Approximate values from a learned model for possibly hypothetical materials (not first-principles results):

Formula & Method & Density [g/cm^3] \\
\hline
amorphous Si9Sb5Te55Se31 & an ML model of a learned potential & 4.96 \\
amorphous S oxide & an ML model of a learned potential & 2.96 \\
amorphous Sb6Mo6Te72Se16 & an ML model of a learned potential & 5.56 \\
GaSiO$_x$N$_y$ glass (Ga:Si = 76:24, O:N = 81:19) & an ML model of a learned potential & 3.86 \\